Neural-network predictions for known or invented materials

Lu2H8NNaO6P2 in No. 2 by ML-r²SCAN+SOC => Eg (r2SCAN+SOC) 5.47 eV
O12H14I6N2 in No. 2 by ML-r²SCAN => non-SOC r2SCAN band gap 2.29 eV
LiAlAsH in P4/nmm by ML-r²SCAN shifted to the HSE06 gap => Δn (long-wavelength limit) 0.176
Ba3Ta2O18P4 in No. 2, C-for-O substitution (CO), growth conditions most conducive to defect formation by ML-r²SCAN with HSE06 band edges (remark: further charges may be stable) => defect formation energy at the valence band maximum (q = +2) -1.47 eV